Machine-learning estimates, not calculations

| compound | method | remark | work of separation [J m⁻²] |
|---|---|---|---|
| Ca (110) [Fm-3m] on top of TbAs (100) [Fm-3m] | ML-r2SCAN+rVV10 | - | 1.6 |
| YMg (110) [Pm-3m] on top of ZnS (110) [F-43m] | ML-r2SCAN+rVV10 | this method failed a lab check: work of separation | 2 |
| P-6m2 ZrTe(10-11) on P63/mmc BaAgSb(10-10) | ML-r2SCAN+rVV10 | this method failed a lab check: work of separation | 1 |
| YB₁₂ (100) [Fm-3m] on top of K₂PtS₂ (011) [Immm] | ML-r2SCAN+rVV10 | this method failed a lab check: work of separation | 0.3 |